Output of a DFT surrogate for possibly hypothetical materials:

According to ML-GW (G₀W₀@r2SCAN), monoclinic Sn$_3$GaMn$_2$TaO$_{13}$ (C2/c) has a predicted E$_{gap}$ of 2.24 eV.

At the ML-r2SCAN+rVV10 with HSE06 band edges level, P63/mmc Nb2AlC(0001) on Cm AlGa3N4(010) [wurtzite (11-20)] (remark: this method failed a lab check) shows a Schottky barrier Φ$_n$ of 1.10 eV.